At the ML-HSE06 on a learned potential's paths level, Al migration by the vacancy mechanism in Al8As7P (F-43m) (charge: 3, path: the easiest) shows an E_mig of 1.98 eV.